Estimates from a network trained on simulations for possibly hypothetical materials.

Task: estimate the ML-r2SCAN meta-GGA result for Ba2Pb2Ti3O10 [Fmm2] (remark: without LO-TO splitting).
Answer: highest zone-center phonon frequency 753 cm-1

Task: estimate the ML-r²SCAN+rVV10 result for KPaAs2 [R-3m] (remark: without LO-TO splitting).
Answer: highest zone-center phonon frequency 201 cm-1

Q: What does ML-r²SCAN+rVV10 give for C$_{16}$H$_{15}$FN$_{2}$O$_{4}$ [P-1] (remark: without LO-TO splitting)?
A: The highest zone-center phonon frequency is 3252 cm-1.

Q: What does ML-r²SCAN+U give for MnNbMoO$_{6}$ [P4$_{2}$nm] (remark: without LO-TO splitting)?
A: The highest zone-center phonon frequency is 829 cm-1.

Task: estimate the ML-r²SCAN+rVV10 result for ordered BaSe$_{0.2}$S$_{0.8}$ [C2/m] (remark: without LO-TO splitting).
Answer: highest zone-center phonon frequency 214 cm-1

Task: estimate the ML-r²SCAN+U result for GaIrV$_{2}$O$_{8}$ [C2/m] (remark: without LO-TO splitting).
Answer: highest zone-center phonon frequency 947 cm-1

Task: estimate the ML-r2SCAN meta-GGA result for ordered Ba$_{0.5}$Ca$_{0.5}$Mg$_{5}$N$_{4}$ [Cm] (remark: without LO-TO splitting).
Answer: highest zone-center phonon frequency 630 cm-1

Task: estimate the ML-r2SCAN meta-GGA result for LiInTe [R-3m] (remark: without LO-TO splitting).
Answer: highest zone-center phonon frequency 303 cm-1